Estimated by a model fitted to DFT

[surrogate r²SCAN+rVV10] cubic NiMnSb (111)/cubic Tl2PtCl6 (111) stack (remark: this method failed a lab check: work of separation): ideal work of separation (W_sep) = 1.67 J/m²
[surrogate r²SCAN+rVV10] interface between Ce (001) and Pd-terminated PdCoO2 (0001) (remark: this method has passed no lab check, and failed one on pairs that react): separation work = 4.87 J/m²
[surrogate r²SCAN+rVV10] hexagonal NbSi2 (0001)/hexagonal K3P (0001) stack (remark: this method failed a lab check: work of separation): ideal work of separation (W_sep) = 0.6 J/m²
[surrogate r²SCAN+rVV10] P21/c Pd7Se2(001) on I4mm BaSrTi2O6(110) [perovskite (100)] (remark: this method failed a lab check: work of separation): ideal work of separation (W_sep) = 1.19 J/m²
[surrogate r²SCAN+rVV10] tetragonal CuInSe2 (101)/cubic Sr3BiN (110) stack: ideal work of separation (W_sep) = 1.04 J/m²
[surrogate r²SCAN+rVV10] P-4m2 AlInAs2(100) [zincblende (110)] on Pnma LaInO3(001): ideal work of separation (W_sep) = 1.98 J/m²
[surrogate r²SCAN+rVV10] Im-3m Na(110) on Fm-3m Pt(111): ideal work of separation (W_sep) = 2.17 J/m²
[surrogate r²SCAN+rVV10] rhombohedral Bi4Se3 (0001)/orthorhombic TiSi (001) stack: ideal work of separation (W_sep) = 0.9 J/m²
[surrogate r²SCAN+rVV10] Fm-3m Rh(100) on Cmce BaB2Se6(001) (remark: this method failed a lab check: work of separation): ideal work of separation (W_sep) = 2 J/m²
[surrogate r²SCAN+rVV10] P63/mcm Zr5Al3C(10-10) on Cmc21 Bi2GeO5(110) (remark: this method failed a lab check: work of separation): ideal work of separation (W_sep) = 2.63 J/m²
[surrogate r²SCAN+rVV10] interface between Cu (111) and S-terminated Ti2SC (0001) (remark: this method has passed no lab check, and failed one on pairs that react): separation work = 1.82 J/m²
[surrogate r²SCAN+rVV10] interface between Pb (001) and ZrN (110) (remark: this method has passed no lab check, and failed one on pairs that react): separation work = 1.77 J/m²
[surrogate r²SCAN+rVV10] P6/mmm TiB2(10-11) on Fm-3m NdS(100): ideal work of separation (W_sep) = 1.87 J/m²
[surrogate r²SCAN+rVV10] R-3m Ca2PI(10-14) on Amm2 BaTiO3(100): ideal work of separation (W_sep) = 1.04 J/m²
[surrogate r²SCAN+rVV10] hexagonal Ti2GaC (0001)/tetragonal WSi2 (110) stack: ideal work of separation (W_sep) = 5 J/m²
[surrogate r²SCAN+rVV10] Fd-3m LaNi2(111) on F-43m CdTe(111)B (remark: this method failed a lab check: work of separation): ideal work of separation (W_sep) = 1.99 J/m²